None of the values below was calculated or measured; each is a machine-learned estimate of what the named method would yield. Some random noise has been added.

The estimated r2SCAN+rVV10 number for the film-substrate work of separation (including relaxation, with the impurity remaining on the surface where it is more stable) of an overlayer of tin(100) on Co2Si-structured dinickel silicide (210) with 3.2 atoms/nm² of S at the buried interface (remark: this method has passed no lab check, and failed one on pairs that react) is 1.2 J m-2.
The estimated r2SCAN+rVV10 interfacial work of separation (both surfaces relaxed, impurity retained by the one that binds it more strongly) for cobalt(0001) in contact with molybdenum disilicide-structured molybdenum disilicide (001) across an interface containing C at 0.67 monolayer coverage (remark: this method has passed no lab check, and failed one on pairs that react) is 1.94 J m-2.
The table lists the estimated r2SCAN+rVV10 work of separation for an overlayer of palladium(001) on rock salt-structured calcium oxide (001) with B at 5.3 atoms per nm² at the buried interface (remark: this method failed a lab check: a work of adhesion's change between two substrates) as 1.93 J m-2.
The value we adopt for the estimated DFT-r2SCAN film-substrate work of separation (including relaxation, with the impurity remaining on the surface where it is more stable) of indium(101) bonded to V-ended aluminium diboride-structured vanadium diboride (0001) with H impurities at 1.3e15 cm⁻² in between (remark: not checked against measurements) is 0.6 J m-2.
Note on the palladium(111)-on-silicon nitride (10-10) (β-silicon nitride type) interface carrying B at a coverage of 0.21 ML (remark: not checked against measurements): relaxed film-substrate work of separation with estimated DFT-r2SCAN is about 1.8 J m-2.
Question: For the indium(101)/MoSi-ended A15-structured trimolybdenum silicide (001) junction incorporating 1/2 ML of Cl (remark: this method has passed no lab check, and failed one on pairs that react), what is the interfacial work of separation in estimated r2SCAN+rVV10? Answer: 0.9 J m-2.
If you need the relaxed separation work (lower of the values for leaving the impurity on the film or on the substrate) for an overlayer of CuAu(101) on monoclinic tungsten trioxide-structured tungsten trioxide (001) with B at 3.7 atoms per nm² at the buried interface (remark: not checked against measurements), estimated DFT-r2SCAN gives 0.8 J m-2.
For a layer of silver(111) on a substrate of γ-LiAlO2-structured lithium aluminate (100) with 12.5 atoms/nm² of F sandwiched between them (remark: not checked against measurements), the interfacial work of separation (both surfaces relaxed, impurity retained by the one that binds it more strongly) expected from estimated DFT-r2SCAN is about 0.7 J m-2.
Method: estimated DFT-r2SCAN; property: relaxed adhesion energy (work per area to split the interface, minimized over which surface keeps the impurity); structure: the copper(111)/fluorite-structured strontium fluoride (110) stack with Cl impurities at 1.2e15 cm⁻² between the layers (remark: not checked against measurements); value: about 0.4 J m-2.
Entry for a layer of silver(111) on a substrate of Ti-ended 211 MAX-structured Ti2SC(0001) with an amount of C equivalent to 1/3 ML sandwiched between them (remark: not checked against measurements): estimated DFT-r2SCAN relaxed work of separation (impurity left on the energetically preferred surface) = about 2.0 J m-2.
We consider platinum(001)/Sr-ended orthorhombic perovskite-structured strontium hafnate (101) with 9.0e14 atoms/cm² of O between film and substrate (remark: this method failed a lab check: a work of adhesion's change between two substrates), for which the estimated r2SCAN+rVV10 relaxed work of adhesion is about 1.7 J m-2.
According to estimated DFT-r2SCAN, the relaxed work of adhesion for gallium(010) on bixbyite-structured yttrium oxide (110) with H at a coverage of 1.38 ML between them (remark: not checked against measurements) equals 0.8 J m-2.
The value we adopt for the estimated r2SCAN+rVV10 relaxed work of separation (impurity left on the energetically preferred surface) of bismuth(0001) deposited over an amount of C equivalent to 0.57 ML on zirconia(-111) (baddeleyite type) (remark: this method failed a lab check: a work of adhesion's change between two substrates) is 0.3 J m-2.
The predicted relaxed work of separation for tantalum(110) in contact with Sr-ended orthorhombic perovskite-structured strontium hafnate (101) across an interface containing Si at a dose of 6.0e14 cm^-2 (remark: this method failed a lab check: a work of adhesion's change between two substrates), using estimated r2SCAN+rVV10, is 1.6 J m-2.
We report the estimated r2SCAN+rVV10 relaxed separation work (lower of the values for leaving the impurity on the film or on the substrate) for copper(001) deposited over 8.4 atoms/nm² of N on rock salt-structured zirconium nitride (001) (remark: this method has passed no lab check, and failed one on pairs that react) as 2.6 J m-2.
According to estimated r2SCAN+rVV10, the interfacial work of separation (both surfaces relaxed, impurity retained by the one that binds it more strongly) for the rhodium(001)/zirconia(100) (polar orthorhombic hafnia type) junction incorporating 10.7 atoms of C per square nanometre (remark: this method failed a lab check: a work of adhesion's change between two substrates) equals 0.88 J m-2.
